# Neural-network predictions for known or invented materials (not calculations)

La<sub>4</sub>Co<sub>7</sub>Ge<sub>6</sub> [Im-3m] by ML-DFT-r2SCAN → N(E<sub>F</sub>) 0.51 per eV per atom
Mg<sub>2</sub>Pd<sub>3</sub>In<sub>2</sub> [R-3m] by ML-DFT-r2SCAN → N(E<sub>F</sub>) 0.30 per eV per atom
IrCu<sub>12</sub>Au<sub>3</sub> [P4/mmm] by ML-DFT-r2SCAN → N(E<sub>F</sub>) 0.34 per eV per atom
Ca<sub>4</sub>ZrSiAs<sub>2</sub> [P6<sub>3</sub>/mmc] by ML-r2SCAN+rVV10 → N(E<sub>F</sub>) 0.28 per eV per atom
Y6Pd2Ag [Immm] by ML-DFT-r2SCAN → N(E<sub>F</sub>) 0.9 per eV per atom
Na<sub>2</sub>Sc<sub>2</sub>Bi<sub>2</sub>S [I4/mmm] by ML-r2SCAN+rVV10 → N(E<sub>F</sub>) 0.13 per eV per atom
Sc<sub>3</sub>Ta<sub>8</sub>TiIn<sub>2</sub>N<sub>6</sub> [P4/nmm] by ML-DFT-r2SCAN → N(E<sub>F</sub>) 0.41 per eV per atom
Cr4Rh5In [P4/mmm] by ML-DFT-r2SCAN → N(E<sub>F</sub>) 0.9 per eV per atom
Mg<sub>2</sub>Nb<sub>2</sub>B [Cmmm] by ML-DFT-r2SCAN → N(E<sub>F</sub>) 0.46 per eV per atom
Sc<sub>4</sub>Ni<sub>5</sub>AgO<sub>14</sub> [P3m1] by ML-r2SCAN+U → N(E<sub>F</sub>) 0.16 per eV per atom
HfNiIrIn [F-43m] by ML-DFT-r2SCAN → N(E<sub>F</sub>) 0.24 per eV per atom
LaScMgGe [P-3m1] by ML-DFT-r2SCAN → N(E<sub>F</sub>) 0.58 per eV per atom
Ti<sub>4</sub>Nb<sub>2</sub>In<sub>2</sub>C [P4/nmm] by ML-DFT-r2SCAN → N(E<sub>F</sub>) 0.66 per eV per atom
Rh<sub>2</sub>PtGe [Cmcm] by ML-DFT-r2SCAN → N(E<sub>F</sub>) 0.8 per eV per atom
ScZrSbSe [R3m] by ML-DFT-r2SCAN → N(E<sub>F</sub>) 0.26 per eV per atom
CaPt<sub>4</sub>BiP<sub>2</sub> [P4/mmm] by ML-DFT-r2SCAN → N(E<sub>F</sub>) 0.43 per eV per atom